Surrogate-model predictions for real and hypothetical materials

| Formula | Space group | Method | Bulk modulus [GPa] |
|---|---|---|---|
| Zr3Sc15InGa9 | P-6 | ML-r²SCAN+rVV10 | 84 |